1. Rb₂₄La₇VSb₁₆O₄₈ (P3̄m1): ML-r²SCAN mh* 30.0 m0
2. Ag₂MgO₂ (P4₃2₁2): ML-r²SCAN mh* 1.87 m0
3. AlBi₃N₆O₂₁ (P2₁/c): ML-r²SCAN mh* 8.9 m0
4. Cs₂Ca₃I₈ (C2/m): ML-r²SCAN+rVV10 mh* 4.9 m0
5. YHf₂F₁₁ (Ibam): ML-r²SCAN mh* 9.3 m0
6. Na3Li2Au5Br20 (P-1): ML-r²SCAN+rVV10 mh* 4.0 m0
7. YAsO₄ (P2/c): ML-r²SCAN+rVV10, averaged at 300 K average hole effective mass 2.83 m0
8. Sr₆LaGa(BO₃)₆ (R3̄): ML-r²SCAN mh* 15.1 m0
9. AlTaO₄ (Pnc2): ML-r²SCAN mh* 2.78 m0
10. C₇H₅MgNO₅ (P2₁/c): ML-r²SCAN+rVV10 mh* 7.4 m0
11. Ho₂Cu₃ScO₆ (P6₃/mcm): ML-r²SCAN mh* 3.9 m0
12. CaMgMn₂F₈ (P1̄): ML-r²SCAN+U mh* 13.7 m0
13. DySnO₃Cl (Cmcm): ML-r²SCAN+rVV10 mh* 2.15 m0
14. Eu2SeI2 (R-3m): ML-r²SCAN+rVV10 mh* 8.1 m0
15. FCu₂(SeO₄)₂(OH)·H₂O (Cm): ML-r²SCAN+U mh* 6.7 m0
16. Fr₂Dy₆Mg₂Sn₃I₁₂ (P1̄): ML-r²SCAN+rVV10 mh* 0.96 m0
17. BeCdPBr (Pmma): ML-r²SCAN+rVV10 mh* 0.62 m0
18. Cs₃Mn₂Br₂H₅ (I4/mmm): ML-r²SCAN+U+rVV10 mh* 4.7 m0
19. BiHS2 (Pna21): ML-r²SCAN+rVV10 mh* 0.99 m0
20. LaGd7Nb8O32 (C2): ML-r²SCAN mh* 4.4 m0
21. La₂WO₆ (I4₁/acd): ML-r²SCAN mh* 2.74 m0
22. HfSn₆O₈ (R3̄): ML-r²SCAN mh* 0.99 m0
23. BaGa2Si3S10 (P21/m): ML-r²SCAN mh* 3.00 m0
24. Nd₂Hf₂ZrW₂O₁₅ (P1̄): ML-r²SCAN mh* 4.2 m0
25. CsP₃O₈ (P3̄): ML-r²SCAN mh* 3.7 m0
26. Rb₂Ce₂S₅ (Cmce): ML-r²SCAN+rVV10 mh* 1.61 m0
27. BaMgCr₂O₈ (Pmn2₁): ML-r²SCAN mh* 6.1 m0
28. Li₅InS₄ (P2₁/m): ML-r²SCAN mh* 1.12 m0
29. RaBaWO₅ (C2/m): ML-r²SCAN mh* 3.5 m0
30. P₁₀H₃₀C₉S₆O₂₀ (P2₁/c): ML-r²SCAN+rVV10 mh* 10.8 m0
31. C12H22IPSi (P21): ML-r²SCAN+rVV10 mh* 11.0 m0
32. VBr₃ (C2/m): ML-r²SCAN+rVV10 mh* 4.7 m0